ML-r2SCAN+rVV10 gives the monoclinic GaInAg$_2$Te$_2$O$_2$ (001) surface (C2, No. 5) a surface energy of 0.48 J/m2.

ML-r2SCAN meta-GGA gives the cubic Ti$_4$Mn$_3$CaO$_{12}$ (310) surface (Im$\bar{3}$, No. 204) a surface energy of 1.27 J/m2.

ML-r2SCAN meta-GGA gives the hexagonal FeMnGe$_2$ (10$\bar{1}$0) surface (P6/mmm, No. 191) a surface energy of 1.29 J/m2.

ML-r2SCAN meta-GGA gives the cubic InCu$_4$Mn (211) surface (F$\bar{4}$3m, No. 216) a surface energy of 1.54 J/m2.

ML-r2SCAN meta-GGA gives the rhombohedral Ir$_4$Ge$_3$Sb$_6$Te$_3$ (01$\bar{1}$2) surface (R$\bar{3}$, No. 148) a surface energy of 0.99 J/m2.

ML-r2SCAN meta-GGA predicts that the tetragonal Cu$_2$Hf$_3$ (100) surface (P4$_2$/mnm, No. 136) has a surface energy of 2.08 J/m2.

ML-r2SCAN+rVV10 predicts that the tetragonal PrGeTe (101) surface (P4/nmm, No. 129) has a surface energy of 0.69 J/m2.

ML-r2SCAN meta-GGA gives the (0001) surface of Sr2Sn7As2Te8 (R-3m) a surface energy of 0.08 J/m2.

ML-r2SCAN meta-GGA gives the tetragonal In$_5$ZnCa$_2$ (105) surface (I4/mmm, No. 139) a surface energy of 0.63 J/m2.

ML-r2SCAN meta-GGA predicts that the cubic Mo$_7$W$_{24}$Si (110) surface (Fm$\bar{3}$m, No. 225) has a surface energy of 3.34 J/m2.

ML-r2SCAN meta-GGA predicts that the (11-1) surface of Si5S8 (C2/m) has a surface energy of 0.07 J/m2.

ML-r2SCAN meta-GGA predicts that the orthorhombic AuRu$_{14}$Nb$_6$ScZr$_6$ (100) surface (Amm2, No. 38) has a surface energy of 2.23 J/m2.

ML-r2SCAN meta-GGA gives the triclinic HfCu$_4$O$_4$ (1$\bar{1}$0) surface (P1, No. 1) a surface energy of 0.69 J/m2.

ML-r2SCAN meta-GGA gives the monoclinic Pt$_{10}$Cu$_2$Fe$_3$V$_{10}$ (10$\bar{1}$) surface (C2/m, No. 12) a surface energy of 2.29 J/m2.

ML-r2SCAN meta-GGA predicts that the triclinic AlHg$_2$AgS$_4$ (10$\bar{1}$) surface (P1, No. 1) has a surface energy of 0.30 J/m2.

ML-r2SCAN+U+rVV10 gives the orthorhombic MoFeCaO$_4$ (010) surface (Pmc2$_1$, No. 26) a surface energy of 1.54 J/m2.

ML-r2SCAN meta-GGA predicts that the rhombohedral Mg$_2$Y$_2$O$_5$ (0001) surface (R32, No. 155) has a surface energy of 1.04 J/m2.

ML-r2SCAN meta-GGA gives the orthorhombic Al$_6$Cu$_2$Ni (017) surface (Immm, No. 71) a surface energy of 1.51 J/m2.

ML-r2SCAN meta-GGA predicts that the tetragonal Al$_{14}$Sr$_{12}$O$_{33}$ (130) surface (I$\bar{4}$, No. 82) has a surface energy of 1.18 J/m2.

ML-r2SCAN meta-GGA gives the orthorhombic CuHf$_3$N (001) surface (Cmcm, No. 63) a surface energy of 2.26 J/m2.

ML-r2SCAN meta-GGA predicts that the monoclinic CuLa$_3$S$_2$ (131) surface (C2/m, No. 12) has a surface energy of 0.67 J/m2.

ML-r2SCAN+rVV10 gives the orthorhombic PdReSe$_4$I$_4$ (110) surface (Pccm, No. 49) a surface energy of 0.18 J/m2.

ML-r2SCAN+rVV10 predicts that the monoclinic In$_3$GaN$_4$ (31$\bar{3}$) surface (Cm, No. 8) has a surface energy of 1.70 J/m2.

ML-r2SCAN meta-GGA gives the hexagonal Sc$_2$Fe$_3$Y (20$\bar{2}$1) surface (P6/mmm, No. 191) a surface energy of 1.55 J/m2.